Surrogate-model predictions (not first-principles results).

crystal, symmetry, method, result
RhNbGe, "Pnma, orthorhombic", ML-r2SCAN+rVV10, intraband plasma frequency 1.62 eV
Ti3Ir2Zn, P-3m1, ML-DFT (r2SCAN), intraband plasma frequency 2.88 eV
Hf4Si3N, "R-3m, rhombohedral", ML-DFT (r2SCAN), Drude plasma frequency calculated with r2SCAN 3.77 eV
Sr10MgAl4Si2Ni4, "P4/nmm, tetragonal", ML-DFT (r2SCAN), intraband plasma frequency 2.09 eV
In6Zn2Zr7C8, "P63/m, hexagonal", ML-DFT (r2SCAN), intraband plasma frequency 3.25 eV
Ba2Y3Te6, C2/m, ML-r2SCAN+rVV10, intraband plasma frequency 2.40 eV
NiTi8, "I4/m, tetragonal", ML-DFT (r2SCAN), intraband plasma frequency 2.54 eV
Rh6Ga3Sn2B2, P-62m, ML-DFT (r2SCAN), intraband plasma frequency 3.69 eV
GaPd6Sc2, "R-3m, rhombohedral", ML-DFT (r2SCAN), intraband plasma frequency 3.97 eV
LaIrIn, P21/c, ML-DFT (r2SCAN), intraband plasma frequency 2.44 eV
PtMoVAl3Ti2, "P4/mmm, tetragonal", ML-DFT (r2SCAN), intraband plasma frequency 2.84 eV
Ca2YPd3Si4, P-4m2, ML-DFT (r2SCAN), intraband plasma frequency 4.28 eV
AgCr2V3, "P4/mmm, tetragonal", ML-DFT (r2SCAN), intraband plasma frequency 3.21 eV
Ga6Ru5Ni, "Immm, orthorhombic", ML-DFT (r2SCAN), intraband plasma frequency 4.96 eV
La3Hf2P2Os5Au9, "Cmcm, orthorhombic", ML-DFT (r2SCAN), intraband plasma frequency 2.60 eV
BaSr2Pt2, P4/mbm, ML-DFT (r2SCAN), intraband plasma frequency 1.65 eV
YSr5Se6, "C2/m, monoclinic", ML-r2SCAN+rVV10, intraband plasma frequency 2.56 eV
Mn9Sm2B, "P6/mmm, hexagonal", "ML-r2SCAN, from the Fermi surface", ⟨ωp⟩ 1.67 eV
Sn2La5O12, "C2/m, monoclinic", ML-DFT (r2SCAN), intraband plasma frequency 0.62 eV
Pd4SiP, "Pnma, orthorhombic", ML-DFT (r2SCAN), intraband plasma frequency 3.63 eV
Ga3CuBa2Ge4, "P-4m2, tetragonal", ML-DFT (r2SCAN), intraband plasma frequency 4.73 eV
Ir4InAl3Mg8, "Amm2, orthorhombic", ML-DFT (r2SCAN), intraband plasma frequency 4.08 eV
Ga4Co3Ge4Rh, "P4mm, tetragonal", ML-DFT (r2SCAN), intraband plasma frequency 4.10 eV
YZn2Ga10Ru3, I4mm, ML-DFT (r2SCAN), intraband plasma frequency 2.78 eV
Ti2CAs, "P63/mmc, hexagonal", ML-DFT (r2SCAN), Drude plasma frequency calculated with r2SCAN 4.41 eV
Sr3Sc2Si7PtAu, "Pm, monoclinic", ML-DFT (r2SCAN), intraband plasma frequency 3.10 eV
Mo3Te2S4, "P3m1, trigonal", ML-r2SCAN+rVV10, intraband plasma frequency 0.56 eV
Zr3GeN2, "P-3m1, trigonal", ML-DFT (r2SCAN), intraband plasma frequency 4.84 eV
Sr13Fe2, P-1, ML-DFT (r2SCAN), intraband plasma frequency 1.51 eV
Al3NiMg, "P4/mmm, tetragonal", "ML-r2SCAN, from the Fermi surface", ⟨ωp⟩ 6.24 eV
marcasite-type cobalt diarsenide, -, ML-DFT (r2SCAN), intraband plasma frequency 3.45 eV
Cr7Al45, C2/m, ML-DFT (r2SCAN), intraband plasma frequency 2.20 eV